Estimates, from a fitted model

# ML-estimated lattice constant c [Å]; ML-estimated Debye temperature [kelvin]
Ni$_2$Hf$_7$O$_{16}$ (No. 148): 12.06 430
CdAs$_{1.88}$P$_{0.12}$ (No. 98): 5.30 220
CsAg(CN)$_2$ (No. 163): 9.65 130
Ce$_3$Co$_{29}$Si$_4$As$_{10}$ (No. 129): 5.71 360
MnS$_{0.25}$Te$_{1.75}$ (No. 194): 8.65 210
Rb$_9$TbSe$_6$ (No. 140): 11.26 150
CeCuGa (No. 186): 5.63 240
YB$_2$Pt$_3$ (No. 191): 3.990 350